A fitted model's guesses for real and hypothetical materials

Calculations on Sn2Bi2TeS7 (R3m) with ML-r2SCAN meta-GGA yield a G-modulus of 14.2 GPa. With ML-r2SCAN meta-GGA, we obtain for amorphous Si$_{0.61}$Ti$_{0.2}$Sc$_{0.19}$O$_{1.9}$ (remark: a learned potential made the glass) an ε$_{s}$ of 7.7.